ML-r²SCAN+rVV10 gives rhombohedral Sr8Y4Sb3As3 (space group R3) a shear modulus of elasticity of 21.7 GPa. ML-r2SCAN predicts that FeCu7 (space group Fm-3m) has a shear modulus of elasticity of 57 GPa. ML-r2SCAN predicts that Ti5Mo2P3Os3Pt4 (space group I4/m) has a shear modulus of elasticity of 107 GPa. ML-r2SCAN predicts that monoclinic LaHfPd6 (space group Pm) has a shear modulus of elasticity of 53 GPa.